Surrogate-model predictions

* SiC [P6_3mc, hexagonal], interstitial sulfur diffusion, 4H, charge state -2: ML-estimated DFT (r2SCAN) migration barrier 1.49 eV
* aluminum oxide (Al2O3) [C2/m, monoclinic], migration of the Lu_Al–V_Al pair, θ-phase, charge state -3: ML-predicted DFT (r2SCAN) migration barrier 2.78 eV
* hafnium oxide (HfO2) [P2_1/c, monoclinic], migration of the P_O–V_O pair, monoclinic, charge state -1: estimated DFT (r2SCAN) migration barrier 3.12 eV
* beryllium oxide (BeO) [P6_3mc, hexagonal], migration of the Fe_Be–V_Be pair, wurtzite, charge state -1: ML-DFT (r2SCAN) migration barrier 2.67 eV